SrZrBr6 [P-1]
functional: ML-r2SCAN+rVV10
electron effective mass m*: 2.62 m0

AgBiSe4O10 [R-3, #148]
functional: ML-r2SCAN+rVV10
electron effective mass m*: 1.56 m0

Ni(SO4)2 [P1, #1]
functional: ML-r2SCAN+U
electron effective mass m*: 10.4 m0

Ca2GeS4 [P21/c, #14]
functional: ML-r2SCAN+rVV10
electron effective mass m*: 1.09 m0

GaSiAsO5 [P-4m2, #115]
functional: ML-r2SCAN+rVV10
electron effective mass m*: 0.98 m0

Li5MgZnAs3 [P212121, #19]
functional: ML-r²SCAN
electron effective mass m*: 0.35 m0

K4Co3F10 [I4/mmm]
functional: ML-r2SCAN+U
electron effective mass m*: 19.4 m0

TlW2O2Cl7 [Pmmn, #59]
functional: ML-r2SCAN+U+rVV10
electron effective mass m*: 8.0 m0

La4HfTiSe10 [Pnma, #62]
functional: ML-r2SCAN+rVV10
electron effective mass m*: 1.71 m0

MgNiP2O7 [C2, #5]
functional: ML-r2SCAN+U
electron effective mass m*: 18.7 m0

TlHgCdCl5 [C2/c, #15]
functional: ML-r2SCAN+rVV10
electron effective mass m*: 0.92 m0

C9H5N3 [P21/c]
functional: ML-r2SCAN+rVV10
electron effective mass m*: 4.7 m0

RaMoO4 [Cmcm, #63]
functional: ML-r²SCAN
electron effective mass m*: 1.86 m0

Sr2(AsO4)Br [P21/c, #14]
functional: ML-r²SCAN
electron effective mass m*: 0.44 m0

Zn2As2O7 [C2/c, #15]
functional: ML-r2SCAN+rVV10
electron effective mass m*: 0.35 m0

Ag2MgSiO4 [I-4, #82]
functional: ML-r²SCAN
electron effective mass m*: 0.41 m0

In3As2P [Cmc21, #36]
functional: ML-r2SCAN+rVV10
electron effective mass m*: 0.053 m0

Mg4MnO5 [I4/mmm, #139]
functional: ML-HSE06 with spin-orbit coupling where it matters, over all directions
electron effective mass m*: 0.36 m0

Mg2Al2Ni2GeO9 [Cm, #8]
functional: ML-r2SCAN+U, without spin-orbit coupling, over all directions
electron effective mass m*: 0.49 m0

Ba2MnS3 [Cmcm, #63]
functional: ML-r2SCAN+rVV10
electron effective mass m*: 0.62 m0

KBaTaO4 [I4mm, #107]
functional: ML-r2SCAN+U
electron effective mass m*: 0.52 m0

BaCa3Ti2Se8 [P4/mmm, #123]
functional: ML-r²SCAN
electron effective mass m*: 0.67 m0

RbCaU4TaO15 [I-4m2, #119]
functional: ML-r2SCAN+U
electron effective mass m*: 14.8 m0

Lu2Zn9Cd6SeS17 [C2/c, #15]
functional: ML-r2SCAN+rVV10
electron effective mass m*: 0.226 m0